amorphous Si55H45 (1.839 g/cm3) by ML-r2SCAN+rVV10 (remark: a learned potential made the glass) → Young's modulus 52.1 GPa
amorphous Sb79Hf21 oxide by ML-r2SCAN+rVV10 (remark: a learned potential made the glass) → Young's modulus 88 GPa
amorphous Ge17As60Se23 by ML-r2SCAN+rVV10 (remark: a learned potential made the glass) → Young's modulus 27.7 GPa
amorphous Zr57Al43 oxide by ML-r2SCAN+rVV10 (remark: a learned potential made the glass) → Young's modulus 146 GPa